* monolayer SnSe2 on Sn(100): ML-r2SCAN+rVV10 with HSE06 band edges (remark: this method failed a lab check) Schottky barrier Φn 0.06 eV
* iron cobalt silicide Fe4CoSi (P4/mmm): ML-PBEsol resistivity ρ at 300 K 16.8 micro-ohm cm
* melt-quenched amorphous Si-Ta-Sc-O (cation ratio Si:Ta:Sc = 48:29:23): ML-r2SCAN (remark: a learned potential made the glass) formation energy E_f -3.08 eV per atom
* β-(Al0.375Ga0.625)2O3/β-Al0.75In0.25GaO3 interface on a (−201) β-AlIn0.5Ga0.5O3 substrate: an ML model of a dielectric-dependent hybrid with spin–orbit coupling (remark: this method failed a lab check) VBO (β-Al0.75Ga1.25O3 − β-Al0.75In0.25GaO3) -0.10 eV
* Nb3In/GaN(0001) contact: ML-r2SCAN interfacial energy γ 0.35 J/m^2
* LaScAgIn intermetallic (F-43m): ML-r2SCAN estimated bandgap energy 0.00 eV
* YGa2/Ga2AsSb(110) contact: ML-r2SCAN with HSE06 band edges (remark: this method failed a lab check) Schottky barrier Φn 0.03 eV
* P6/mmm YGa2(11-20)/P-4m2 InGaP2(100) [zincblende (110)] contact: ML-r2SCAN+rVV10 with HSE06 band edges (remark: this method failed a lab check) Schottky barrier Φn 0.78 eV
* CaW2O6 (C2/m): ML-HSE06 (remark: without LO-TO splitting) top zone-centre optical mode 805 1/cm
* Cu7In16N16Se12 (Pm): ML-r2SCAN bulk elastic modulus 72 GPa
* amorphous Zn75Fe13Zr12 oxide: ML-r2SCAN+rVV10 (remark: a learned potential made the glass) Young's modulus 96 GPa
* Tm2Au2SrBe intermetallic (P3m1): ML-HSE06 (remark: 4f levels left out) estimated bandgap energy 0.00 eV
* YHfAu4 (P4/mmm): ML-r2SCAN E_f -0.76 eV per atom
* AuCu–amorphous Al2O3 interface: ML-r2SCAN (remark: a learned potential made the glass; this method failed a lab check) gate electrode EWF 4.58 eV
* potassium tin selenide K4Sn3Se8 (Ccce): ML-HSE06 optical dielectric constant 4.82
* Ni4Sn2Ru2Pt3 intermetallic (Pmm2): ML-r2SCAN (remark: without LO-TO splitting) top zone-centre optical mode 249 1/cm
* melt-quenched amorphous Si0.533C0.178N0.289:H (10 at.% H, mass density 2.494 g cm⁻³): ML-r2SCAN (remark: a learned potential made the glass) static relative permittivity εr 9.9
* Ti20Si5B32 (P-62m), (10-10) surface: ML-r2SCAN electron work function 4.22 eV
* La9AlIn9Pd2Ru4(100) slab (I-4m2): ML-r2SCAN electron work function 3.40 eV
* Ca0.5Pb0.5HfO3/BaSnO3 on BiScO3(001): an ML model of a dielectric-dependent hybrid with spin–orbit coupling (remark: this method failed a lab check) CBO (BaSnO3 − Ca0.5Pb0.5HfO3) -2.58 eV
* melt-quenched amorphous Si32.9Zr3.4Al1.9O33.9N27.8: ML-r2SCAN with HSE06's shift (remark: a learned potential made the glass; this method failed a lab check) estimated Tauc gap 3.96 eV
* MgMnO4 (P-1): ML-r2SCAN estimated bandgap energy 0.31 eV
* Sn (R-3m), dilute Sb solute: ML-r2SCAN+rVV10 impurity solution energy relative to its pure element 0.21 eV
* GaN–amorphous ZrO1.22As0.52 interface: ML-r2SCAN with hybrid band edges (remark: a learned potential made the glass; this method failed a lab check) conduction-band offset ΔEc (Zr1O1.22As0.52 relative to GaN) 0.67 eV